Crystal & Symmetry & Method & F$_{vib}$(50 K) [meV atom⁻¹] \\
\hline
BiSb$_3$Se$_6$ & P2$_1$/m & ML-r²SCAN+rVV10 & 18 \\
ZnCeF$_5$ & P$\bar{1}$ & ML-r²SCAN & 43 \\
SrGe(SeO3)2 & C2/c & ML-r²SCAN & 64 \\
Am5Sc4Al6S20 & P21 & ML-r²SCAN+rVV10 & 41 \\
YbMgNiH$_4$ & P2$_1$3 & ML-r²SCAN & 119 \\
AgHgCrF$_6$ & C2/c & ML-r²SCAN+U & 44 \\
HfTi$_3$Cu$_4$ & P4/nmm & ML-r²SCAN & 32 \\
Ruddlesden–Popper BaLa$_2$In$_2$O$_7$ & - & ML-r²SCAN & 49 \\
K$_2$La$_2$SbIrSe$_5$ & R$\bar{3}$m & ML-r²SCAN+rVV10 & 21 \\
KNbOI4 & C2 & ML-r²SCAN & 25 \\
TiTaWRh & P4mm & ML-r²SCAN & 30 \\
Al$_2$TeSe$_2$S$_2$ & Pnma & ML-r²SCAN+rVV10 & 39 \\